Neural-network predictions (not first-principles results).

Compound & Space group & Case & Method & Remark & Result \\
\hline
Ir3Au13Sb16 & P2/m & (100) surface & ML-RPBE & - & H adsorption energy (RPBE) 0.01 eV \\
a-Si$_{0.9}$Al$_{0.1}$O$_{1.95}$–Si$_3$Ge interface & - & - & ML-r2SCAN with hybrid band edges & a learned potential made the glass; this method failed a lab check & electron injection barrier 3.35 eV \\
cobalt iridium oxide CoIr$_2$O$_5$ & Pnma, #62 & - & ML-r2SCAN+U & - & ΔE$_f$ -0.94 eV atom⁻¹ \\
molybdenum nickel silicide MoNi$_{14}$Si & P4/mmm, #123 & (100)-oriented surface & ML-RPBE & - & *CO adsorption energy ΔE from RPBE -1.72 eV \\
MgCN2 & P63/mmc & Al on Mg's site & ML-r2SCAN with HSE06 band edges & further charges may be stable & trap level E$_t$ − E$_v$ (1+/0) 3.54 eV \\
Ti$_{17.1}$La$_{9.8}$Si$_8$O$_{65}$ glass & - & - & ML-r2SCAN & a learned potential made the glass & predicted E$_{gap}$ (incl. tail states) 3.25 eV \\
Nb(110)/CaSe(100) contact & - & - & ML-r2SCAN+rVV10 with HSE06 band edges & this method failed a lab check & electron barrier height 0.29 eV \\
PtGeSe & Pca21 & H on Se's site & ML-r2SCAN with HSE06 band edges & further charges may be stable & trap level E$_t$ − E$_v$ (0/1-) 0.68 eV \\